A fitted model's guesses for possibly hypothetical materials

We ran ML-DFT-r2SCAN on amorphous 78SiO2-20.1Ta2O5-1.8Al2O3 (mol%) (remark: a learned potential made the glass) and found that its formation energy is -2.93 eV atom⁻¹.
When Si0.5625Ge0.40625Sn0.03125/Al0.25Ga0.75As on Si(110) is calculated with ML-HSE06 + spin-orbit coupling (remark: this method failed a lab check), the valence band lineup (Si0.5625Ge0.40625Sn0.03125 measured from Al0.25Ga0.75As) is 0.21 eV.
We ran ML-DFT-r2SCAN on the (0001) face of BiMgO3 (space group No. 148) and found that its specific surface energy is 0.48 J/m².
We ran ML-DFT-r2SCAN on dilute-limit Cu incorporation in rhodium metal and found that its heat of solution ΔH_sol from the pure element is 0.30 eV.